Values estimated by a neural network for known or invented materials (not calculations):

amorphous Ti56Sc24Sb20 oxide was studied in ML-DFT-r2SCAN (remark: a learned potential made the glass), where its energy of formation per atom equals -2.8 eV per atom.
Within ML-DFT-r2SCAN, Cu2MgO4 (Fd-3m) is found to have an estimated band gap E_g of 0.7 eV.
Rb2Be2Si2O7 (Pnn2) was studied in ML-DFT-HSE06, where its high-frequency dielectric constant ε_∞ equals 2.4.
LaRh4Cu (P-6m2) was studied in ML-DFT-r2SCAN, where its G equals 66 GPa.
amorphous Ca45Ba28Ge27 oxide was studied in ML-r2SCAN+rVV10 (remark: a learned potential made the glass), where its mass density ρ_m equals 4.3 g cm⁻³.
In2Ti3Si2O13 (P312) was studied in ML-DFT-r2SCAN, where its total (electronic + ionic) dielectric constant equals 21.
SrGa2TiO6 (C2/c) was studied in ML-DFT-r2SCAN, where its average electron effective mass equals 1.5 mₑ.
the Co(110) [Fm-3m]/Mg3NF3(100) [Pm-3m] contact was studied in ML-r2SCAN+rVV10 with HSE06 band edges (remark: this method failed a lab check), where its barrier height Φ_Bn equals 2.5 eV.
Within ML-DFT-r2SCAN, Ca2Ir2In (Immm) is found to have a K_0 of 91 GPa.
Within ML-DFT-r2SCAN, Mn2Cr3In3Au21 (P-3m1) is found to have an enthalpy of formation of -0.1 eV per atom.
Co21Ga2Mn6 (Fm-3m) was studied in ML-DFT-PBEsol, where its electron-phonon resistivity at 300 K equals 24 μΩ-cm.
Fe-site P (P_Fe) in Fe4SeS3 (P-1) was studied in an ML model of the study of a defect (r2SCAN+rVV10, against HSE06's band edges) (remark: further charges may be stable), where its defect formation energy E_f (E_F at midgap, most favorable chemical potentials) equals 1.9 eV.
LiLaSe2 (R-3m) was studied in ML-DFT-HSE06, where its high-frequency dielectric constant ε_∞ equals 5.9.
Se-site Cl (Cl_Se) in NaScGe6Se11 (P-1) was studied in ML-DD-RSH-CAM (remark: further charges may be stable), where its (1+/0) level relative to the valence band maximum equals 1.5 eV.
Within ML-DFT-r2SCAN, Ca6La2GeTeO14 (Pnnm) (at 300 K) is found to have a phonon thermal conductivity of the isotopically pure crystal of 2.2 W/(m K).
an ErAu2 contact to ZnS(001) was studied in ML-DFT-r2SCAN, where its interfacial energy σ equals -0.4 J/m^2.
Li3TiZn2Pt6 (P4/mmm) was studied in ML-DFT-r2SCAN, where its K_0 equals 160 GPa.
Within ML-DFT-r2SCAN, KRbTl2IrO6 (C2/m) is found to have an estimated band gap E_g of 0.1 eV.
amorphous Ge23Sb23Te48S6 was studied in an ML model of a learned potential, where its ρ_mass equals 5.6 g cm⁻³.
CaMgAs2O7(10-4) surface (P21/c) was studied in ML-DFT-r2SCAN, where its γ_surf equals 0.8 J/m^2.
KInAs4 (Pnma) was studied in ML-DFT-r2SCAN, where its average electron effective mass equals 0.24 mₑ.
Within ML-DFT-r2SCAN, Ba3Fe2SnO8 (P-3m1) is found to have a G of 47 GPa.
melt-quenched amorphous Ag0.06Si0.62As0.11Sb0.21 was studied in ML-r2SCAN with HSE06's shift (remark: a learned potential made the glass; this method failed a lab check), where its estimated E_g (Tauc) equals 0.7 eV.
Pt(001) on SrVO3(110) (cubic perovskite structure) was studied in ML-r2SCAN+rVV10 (remark: this method failed a lab check), where its interface separation energy equals 1.4 J/m^2.
SrBiMnNbO6 (Pc) was studied in ML-r2SCAN+U, where its hole eff. mass equals 9 mₑ.
a Pd5B2 contact to AlN(10-10) was studied in ML-r2SCAN with HSE06 band edges (remark: this method failed a lab check), where its barrier height Φ_Bn equals 2.7 eV.
Within ML-r2SCAN+rVV10, the monoclinic tungsten trioxide-type WO3(010)/Ca(111) interface (remark: this method failed a lab check) is found to have an interface separation energy of 3.4 J/m^2.
Within an ML model of a learned potential, melt-quenched amorphous silicon titanium oxynitride (Ti/(Si+Ti) = 0.39, N/(N+O) = 0.36) is found to have a ρ_mass of 3.2 g cm⁻³.
Within ML-DFT-r2SCAN, a dilute solid solution of calcium in face-centered cubic Pd is found to have a ΔH_sol (elemental solute reference) of -1.9 eV.
melt-quenched amorphous Ge0.35Te0.16S0.49 was studied in ML-r2SCAN with HSE06's shift (remark: a learned potential made the glass; this method failed a lab check), where its estimated E_g (Tauc) equals 1.3 eV.
Within ML-DFT-r2SCAN, crystalline W3TaC4 on amorphous ZrO2 with 7 O/nm² between them (remark: a learned potential made the glass) is found to have an ideal work of separation with unrelaxed surfaces of 2.7 J/m^2.
Within ML-DFT-r2SCAN, MnPtO4(0001) surface (P-3m1) is found to have a γ_surf of 0.1 J/m^2.